compound & space group & method & predicted band gap [eV] \\
\hline
RbMnBi & P4/nmm & ML-HSE06 hybrid DFT & 1.23 \\
Mg$_2$BaAs$_2$ & I4/mmm & ML-HSE06 hybrid DFT & 1.25 \\
MnGa4C4Se & R3m & ML-HSE06 hybrid DFT & 0.54 \\
Zn$_9$SiTe$_{10}$Au$_2$S$_2$ & P-1 & ML-DD-r2SCANH with spin-orbit coupling & 1.49 \\